* Sc6Fe3Si6Pd5Au7 [Fm-3m]: ML-r²SCAN optical absorption per unit volume of a small spherical particle in water between 700 and 1350 nm 5.54 μm²/μm³
* RhSnZn6 [Pmm2]: ML-r²SCAN optical absorption per unit volume of a small spherical particle in water between 700 and 1350 nm 3.76 μm²/μm³
* Sr2CaAl2Sb4 [C2/m]: ML-r2SCAN+rVV10 optical absorption per unit volume of a small spherical particle in water between 700 and 1350 nm 1.39 μm²/μm³
* Ca2Mg2Ni2Sn5 [P2/m]: ML-r²SCAN optical absorption per unit volume of a small spherical particle in water between 700 and 1350 nm 5.60 μm²/μm³
* Y2Zr11Sc6Cu4Ni2 [P4/mmm]: ML-r²SCAN optical absorption per unit volume of a small spherical particle in water between 700 and 1350 nm 4.69 μm²/μm³
* YTa3Ti [C222]: ML-r²SCAN optical absorption per unit volume of a small spherical particle in water between 700 and 1350 nm 4.63 μm²/μm³
* RuRhGe2 [P-6m2]: ML-r²SCAN optical absorption per unit volume of a small spherical particle in water between 700 and 1350 nm 5.69 μm²/μm³
* Ta6Mn3SiGeAs4Au3 [P42/mmc]: ML-r²SCAN optical absorption per unit volume of a small spherical particle in water between 700 and 1350 nm 4.64 μm²/μm³
* Ba14ScAl13Ga9 [P-6m2]: ML-r²SCAN optical absorption per unit volume of a small spherical particle in water between 700 and 1350 nm 4.85 μm²/μm³
* BaLa2Ru [R-3m]: ML-r²SCAN optical absorption per unit volume of a small spherical particle in water between 700 and 1350 nm 6.32 μm²/μm³
* MoNiP2 [P63/mmc]: ML-r²SCAN optical absorption per unit volume of a small spherical particle in water between 700 and 1350 nm 4.65 μm²/μm³
* Ac2V2Se [R-3m]: ML-r2SCAN+rVV10 optical absorption per unit volume of a small spherical particle in water between 700 and 1350 nm 5.40 μm²/μm³